A fitted model's guesses for materials that may not exist (not simulated directly):

With ML-r2SCAN, we obtain for La2Zn3Si6 (P-62m) an elastic constant C11 of 158 GPa. Calculations on Ba2GeO6Sc (P21/c, no. 14) with ML-r2SCAN yield a vibrational contribution to the free energy at 298 K of 15 meV per atom.